Approximate values: calculated results with some random noise added.

For a TiNBr/SnS heterobilayer (remark: unreliable, as it has next to no gap), the electron barrier from the lower sheet into the upper expected from approximate r2SCAN+rVV10 with HSE06 band edges is -2.10 eV.
For a Bi$_{2}$Te$_{2}$Se/In2Se3-tet heterobilayer, the electron barrier from the lower sheet into the upper at the approximate r2SCAN+rVV10 with HSE06 band edges level of theory is -0.87 eV.
As for LaOCl on SiH, the electron barrier from the lower sheet into the upper with approximate r2SCAN+rVV10 with HSE06 band edges comes out at about 0.53 eV.
The approximate r2SCAN+rVV10 with HSE06 band edges data give the electron barrier from the lower sheet into the upper for In2Se3-tet on TeO2 as about -0.72 eV.
As for PtTeSe on SnSe2, the electron barrier from the lower sheet into the upper with approximate r2SCAN+rVV10 with HSE06 band edges comes out at 0.4 eV.
Turning to a CdI$_{2}$/GaSe heterobilayer, the approximate r2SCAN+rVV10 with HSE06 band edges electron barrier from the lower sheet into the upper amounts to 0.29 eV.
Property: electron barrier from the lower sheet into the upper; system: SnS2 on In2Se3-oct; approximate r2SCAN+rVV10 with HSE06 band edges value: 0.50 eV.
Going by approximate r2SCAN+rVV10 with HSE06 band edges, the electron barrier from the lower sheet into the upper for a MgAl$_{2}$S$_{4}$/Sb$_{2}$Te$_{3}$ heterobilayer should be 1.66 eV.
Using approximate r2SCAN+rVV10 with HSE06 band edges, we find that the electron barrier from the lower sheet into the upper for a GaGeTe/HfSeS heterobilayer is about 0.67 eV.
Within the approximate r2SCAN+rVV10 with HSE06 band edges approximation, the electron barrier from the lower sheet into the upper for a WSi$_{2}$N$_{4}$/SnSe$_{2}$ heterobilayer (remark: unreliable, as it has next to no gap) takes the value about 2.07 eV.
Note that the approximate r2SCAN+rVV10 with HSE06 band edges electron barrier from the lower sheet into the upper for a WSTe/GeSe heterobilayer is about -0.31 eV.
The approximate r2SCAN+rVV10 with HSE06 band edges value of the electron barrier from the lower sheet into the upper for ZrS2 on SnSe (remark: unreliable, as it has next to no gap) is about -1.39 eV.
The approximate r2SCAN+rVV10 with HSE06 band edges result for the electron barrier from the lower sheet into the upper of a MoSeTe/WS$_{2}$ heterobilayer is 0.25 eV.
Modelling a WS$_{2}$/PtTe$_{2}$ heterobilayer with approximate r2SCAN+rVV10 with HSE06 band edges, one finds that the electron barrier from the lower sheet into the upper is 0.2 eV.
Density functional theory with approximate r2SCAN+rVV10 with HSE06 band edges puts the electron barrier from the lower sheet into the upper for WTeSe on PtSe2 at 0.0 eV.
According to approximate r2SCAN+rVV10 with HSE06 band edges, the electron barrier from the lower sheet into the upper for phosphorene on MoSSe equals 0.1 eV.
The value we adopt for the approximate r2SCAN+rVV10 with HSE06 band edges electron barrier from the lower sheet into the upper of a BN/WSTe heterobilayer is 1.98 eV.
